* Ge3Ni4Au in P4/mmm: ML-r²SCAN magnetisation μ0M 0.027 T
* Gd3CuSiS7 in P63: ML-r²SCAN magnetisation μ0M 0.004 T
* TaW2Cr in No. 194: ML-PBEsol magnetisation μ0M 0.016 T
* Co6SiB2 in No. 71: ML-r²SCAN magnetisation μ0M 0.951 T
* CuAtH13C12N2O8 in No. 31: ML-r2SCAN+rVV10 magnetisation μ0M 0.031 T
* PtAgGe24Fe32P6 in No. 1: ML-r²SCAN magnetisation μ0M 0.003 T
* Er2Co2Ge in No. 65: ML-r²SCAN (remark: 4f moments left out) magnetisation μ0M 0.068 T
* Co2VIn in No. 225: ML-r2SCAN+rVV10 magnetisation μ0M 0.431 T
* Pd5NiCo6 in Cmmm: ML-r²SCAN magnetisation μ0M 1.109 T
* Sr3Mn2Ga2 in No. 57: ML-r²SCAN magnetisation μ0M 0.001 T
* V3Zr in No. 223: ML-r²SCAN magnetisation μ0M 0.010 T
* Y3CuGa12 in No. 123: ML-r²SCAN magnetisation μ0M 0.021 T